These calculated values have been blurred a little, so none is exact

approximate DFT-HSE06 run on ordered Hf0.5Zr0.5O2 (space group No. 7), V_{O}-V_{O} associate, alloy with ordered site occupancy finished: pairing energy for V_{O}²⁺ + V_{O}²⁺ -> (V_{O}–V_{O})⁴⁺ (positive means attraction) = -0.1 eV
approximate DFT-HSE06 run on 3C-SiC (space group F-43m), C on Si's site next to O on C's site finished: pairing energy for p-type limit, E_F = E_v (positive means attraction) = 1.4 eV
approximate DFT-HSE06 run on monoclinic HfO2 (space group P21/c), S on O's site next to interstitial F (remark: S_O–F_i(+6) can rearrange into a lower defect; S_O–F_i(+6) may not be converged; S_O–F_i can rearrange into a lower defect; the host may rearrange around S_O(+6); S_O(+6) may not be converged; the host may rearrange around F_i(0); F_i can rearrange into a lower defect) finished: pairing energy for S_{O}⁶⁺ + F_{i}⁰ -> (S_{O}–F_{i})⁶⁺ (positive means attraction) = 1.83 eV
approximate DFT-HSE06 run on indium gallium zinc oxide (InGaZnO4) (space group No. 10), N_{O}-V_{Zn} associate, alloy with ordered site occupancy (remark: N_O–v_Zn(+3) can rearrange into a lower defect; the host may rearrange around N_O–v_Zn(+3); N_O–v_Zn(+2) can rearrange into a lower defect; the host may rearrange around N_O–v_Zn(+2); N_O–v_Zn can rearrange into a lower defect) finished: (3+/2+) level relative to the valence band maximum = 1.5 eV